Surrogate-model predictions

At the ML-HSE06 level, a N_i interstitial beside niobium replacing a gallium atom in wurtzite GaN (remark: shallow levels aren't counted) shows a charge transition level (+1/0) below the conduction band minimum of 0.68 eV.